compound & space group & system & theory & remark & result \\
\hline
amorphous Ti63Al37 oxide & - & - & ML-r2SCAN+rVV10 & a learned potential made the glass & formation energy relative to the pure elements -3.27 eV per atom \\
β-Al1.25Sc0.5Ga0.25O3/β-Al0.75In0.25GaO3 on β-Ga2O3(010) & - & - & an ML model of a dielectric-dependent hybrid+SOC & this method failed a lab check & hole barrier from β-Al₁.₂₅Sc₀.₅Ga₀.₂₅O₃ into β-Al₀.₇₅In₀.₂₅GaO₃ -0.09 eV \\
cubic TiIr₃ & Pm-3m, cubic & - & ML-r2SCAN meta-GGA & - & intrinsic resistivity at 300 K 12.6 μΩ cm \\
R-3m Sr₃V₂O₈(0001) covered by I4/mmm Hf₃Te₂(001) & - & - & ML-r2SCAN+rVV10 with HSE06 band edges & this method failed a lab check & Ec − EF at the interface 3.64 eV \\
a-SiO₂/(Pr,Ga)Ox/a-HfO₂ (Pr:Ga = 75:25 in the interlayer) & - & - & ML-r2SCAN meta-GGA & a learned potential made the glass; this method failed a lab check; the HfO2 is largely crystalline & threshold voltage shift -0.487 V \\
NaMg2TbS4 & C2/m & (311) surface & ML-r2SCAN+rVV10 & 4f levels left out & E_vac − E_VBM 5.54 eV \\
Pb(111)/C(111) (diamond structure) stack & - & - & ML-r2SCAN+rVV10 & this method failed a lab check & interfacial work of separation 0.48 J m-2 \\
amorphous Al60Ti34Mo6 oxide & - & - & ML-r2SCAN+rVV10 & a learned potential made the glass & mass per unit volume 3.67 g/cm3 \\
non-crystalline Zr₀.₆₂Pb₀.₃₈O₁.₆₂ & - & - & ML-r2SCAN meta-GGA & a learned potential made the glass & static k value 23.2 \\
rhombohedral ordered Mg₀.₂Cd₀.₈S & R3m, rhombohedral & Pr_Cd defect & ML-r2SCAN+rVV10 with HSE06 band edges & further charges may be stable; 4f levels left out & charge-state transition level (0/1+) referenced to the VBM 2.39 eV \\
Ba₃Ag deposited on a-SiO₂ & - & - & ML-r2SCAN meta-GGA & a learned potential made the glass & ideal work of separation with unrelaxed surfaces 2.73 J m-2 \\
triclinic C₁₈H₁₇FMo₂O & P-1, triclinic & - & ML-r2SCAN+rVV10 & - & CBM effective mass 12.1 m0 \\
Zn3V on amorphous Al2O3 with 4.5 O/nm² between them & - & - & ML-r2SCAN meta-GGA & a learned potential made the glass; this method failed a lab check & effective work function 4.67 eV \\
monoclinic CdZn₂Be₂S₅ & P2₁, monoclinic & - & ML-GW (G0W0@r2SCAN) & - & predicted electronic band gap 4.53 eV \\
rhombohedral Ga₂Cu₂Mg & R-3m, rhombohedral & - & ML-r2SCAN meta-GGA & - & formation energy per atom -0.12 eV per atom \\
chalcopyrite BeSnP₂ & - & migration of the beryllium vacancy, ion charge: 2, path: the easiest & ML-r2SCAN on a learned potential's paths & - & activation energy for migration 2.23 eV \\
Sc4CoCO5 & P-31m & - & ML-HSE06 hybrid DFT & - & predicted electronic band gap 2.22 eV \\
V(110) on ZnTiO3(0001) (ilmenite structure) & - & - & ML-r2SCAN+rVV10 with HSE06 band edges & - & Ec − EF at the interface 0.71 eV \\
cubic Ra₃Al₃NbSi₂O₁₄ & P23, cubic & Zn_Al defect, at the allowed chemical potentials that minimize its formation energy & ML-r2SCAN with HSE06 band edges & further charges may be stable & midgap formation energy 0.39 eV \\
orthorhombic Ag₂HgZrSe₄ & Pmn2₁, orthorhombic & Sn_Ag defect, at the allowed chemical potentials that minimize its formation energy & ML-r2SCAN+rVV10 with HSE06 band edges & further charges may be stable & midgap formation energy 0.99 eV \\
monoclinic Gd₂Y₂In₂Au₂O₁₁ & C2/m, monoclinic & - & ML-r2SCAN meta-GGA & - & incompressibility 146 GPa \\
Al(111) on CaMoO4(001) (scheelite structure) & - & - & ML-r2SCAN+rVV10 with HSE06 band edges & - & Ec − EF at the interface 0.44 eV \\
a-SiO₂/(Th,C)Ox/a-HfO₂ (Th:C = 75:25 in the interlayer) & - & - & ML-r2SCAN meta-GGA & a learned potential made the glass; this method failed a lab check; the HfO2 is largely crystalline & threshold voltage shift -0.451 V \\
monoclinic Sr₂Mg₂As₃ & C2/m, monoclinic & - & ML-r2SCAN+rVV10 & - & mh* 0.57 m0 \\